Estimated by a model fitted to DFT

Q: What does ML-estimated r²SCAN+rVV10 give for P-3m1 ZrTe2(0001) on Pnma GdAlO3(110) (remark: this method failed a lab check: work of separation)?
A: The W_sep is 0.31 J m-2.